Cu2Hf3Pt4 intermetallic (Pbcn, #60) was studied in ML-r²SCAN, where its maximum on-site magnetic moment equals 0.13 μ_B.